| Formula | Symmetry | Method | Remark | Result |
|---|---|---|---|---|
| Re2NdSi2B(001) surface | P4/mmm, no. 123 | ML-RPBE | - | ΔE_H (RPBE) -0.36 eV |
| B0.56In0.22K0.22Ox glass | - | ML-r²SCAN+rVV10 | a learned potential made the glass | Young's modulus 39.3 GPa |